A fitted model's guesses for known or invented materials (not first-principles results)

Within ML-r2SCAN, a (101)-oriented YbIrSb surface in No. 62 is found to have a surface energy γ of 0.98 J/m2.